Estimated by a model fitted to DFT

Crystal	Space group	Case	Theory	Remark	Result
cubic In$_{2}$O$_{3}$	-	$\mathrm{Na_{i}}$–$\mathrm{Na_{In}}$ center	estimated HSE	shallow levels aren't counted	ε(0/1−) − E$_{v}$ 0.61 eV
rutile GeO$_{2}$	P4$_{2}$/mnm	$\mathrm{Si_{Ge}}$–$\mathrm{K_{Ge}}$ center	ML-estimated HSE	shallow levels aren't counted	ε(0/1−) − E$_{v}$ 0.98 eV
wurtzite GaN	P6$_{3}$mc	$\mathrm{Li_{i}}$–$\mathrm{C_{i}}$ center	ML-HSE	shallow levels aren't counted	ε(1+/0) − E$_{v}$ 2.31 eV
cubic diamond (C)	-	$\mathrm{Cu_{i}}$–$\mathrm{Bi_{C}}$ center	surrogate HSE	shallow levels aren't counted	ε(0/1−) − E$_{v}$ 4.6 eV
anatase TiO$_{2}$	I4$_{1}$/amd	$\mathrm{Cr_{i}}$–$\mathrm{Br_{O}}$ center	ML-predicted HSE	shallow levels aren't counted	ε(4+/3+) − E$_{v}$ 1.99 eV
theta-Al$_{2}$O$_{3}$	-	$\mathrm{Be_{i}}$–$\mathrm{Mg_{Al}}$ center	ML-predicted HSE	shallow levels aren't counted	ε(1+/1−) − E$_{v}$ 5.55 eV
HfO2	Pca21	C on O's site next to Cu on Hf's site	estimated HSE	shallow levels aren't counted	ε(1−/2−) − E$_{v}$ 3.9 eV
cubic BAs	F-43m	In on B's site next to K on B's site	surrogate HSE	shallow levels aren't counted	ε(1+/0) − E$_{v}$ 0.03 eV
alpha-quartz SiO$_{2}$	-	$\mathrm{F_{i}}$–$\mathrm{Nb_{Si}}$ center	ML-HSE	shallow levels aren't counted	ε(1+/0) − E$_{v}$ 0.6 eV
HfZrO4	Pc	Na on Hf's site next to Y on Zr's site, an ordered alloy	estimated HSE	shallow levels aren't counted	ε(1−/2−) − E$_{v}$ 1.3 eV
w-AlN	-	$\mathrm{Ti_{Al}}$–$\mathrm{Sn_{Al}}$ center	ML-HSE	shallow levels aren't counted	ε(1−/2−) − E$_{v}$ 5.42 eV
tungstenite (WS$_{2}$)	P6$_{3}$/mmc	$\mathrm{Si_{W}}$–$\mathrm{Cd_{W}}$ center	ML-estimated HSE	shallow levels aren't counted	ε(2−/3−) − E$_{v}$ 1.37 eV
HfSiO$_{4}$	I4$_{1}$/amd	$\mathrm{V_{Si}}$–$\mathrm{Al_{Hf}}$ center	ML-predicted HSE	shallow levels aren't counted	ε(4−/5−) − E$_{v}$ 3.53 eV
alpha-CaF$_{2}$	-	$\mathrm{Cl_{i}}$–$\mathrm{Ge_{Ca}}$ center	ML-HSE	shallow levels aren't counted	ε(2+/1+) − E$_{v}$ 2.61 eV
InGaZnO4	P2/m	Be on Zn's site next to interstitial Fe, an ordered alloy	ML-predicted HSE	shallow levels aren't counted	ε(4+/3+) − E$_{v}$ 0.01 eV
monoclinic ZrO$_{2}$	P2$_{1}$/c	$\mathrm{Mn_{i}}$–$\mathrm{Mg_{Zr}}$ center	surrogate HSE	shallow levels aren't counted	ε(2+/1+) − E$_{v}$ 1.83 eV
beta-Ga$_{2}$O$_{3}$	C2/m	$\mathrm{Si_{O}}$–$\mathrm{Hf_{Ga}}$ center	estimated HSE	shallow levels aren't counted	ε(3+/1+) − E$_{v}$ 2.09 eV
CuAu-I ordered InGaAs$_{2}$	P$\bar{4}$m2	$\mathrm{N_{As}}$–$\mathrm{Ge_{In}}$ center, ordered arrangement of the alloy atoms	estimated HSE	shallow levels aren't counted	ε(1+/1−) − E$_{v}$ 0.55 eV
zincblende GaAs	-	$\mathrm{N_{i}}$–$\mathrm{Si_{Ga}}$ center	estimated HSE	shallow levels aren't counted	ε(1+/0) − E$_{v}$ 0.14 eV
hexagonal La$_{2}$O$_{3}$	P$\bar{3}$m1	$\mathrm{Zn_{La}}$–$\mathrm{Sn_{La}}$ center	estimated HSE	shallow levels aren't counted	ε(0/2−) − E$_{v}$ 3.71 eV
zircon (ZrSiO$_{4}$)	-	$\mathrm{Li_{i}}$–$\mathrm{P_{Si}}$ center	estimated HSE	shallow levels aren't counted	ε(0/2−) − E$_{v}$ 5.75 eV
zincblende SiGe	-	interstitial vanadium adjacent to interstitial O, ordered arrangement of the alloy atoms	estimated HSE	shallow levels aren't counted	ε(1+/0) − E$_{v}$ 0.95 eV
rocksalt MgO	-	$\mathrm{Cl_{O}}$–$\mathrm{Cl_{O}}$ center	ML-HSE	shallow levels aren't counted	ε(2+/1+) − E$_{v}$ 6.22 eV
cubic InP	F$\bar{4}$3m	$\mathrm{V_{In}}$–$\mathrm{Ba_{In}}$ center	ML-predicted HSE	shallow levels aren't counted	ε(0/1−) − E$_{v}$ 0.73 eV